Properties predicted by machine learning for materials that may not exist (not simulated directly).

Calculations on IrMnNiO6 [P-31c] with ML-r2SCAN+U yield a spin polarization at the Fermi level of 90 %.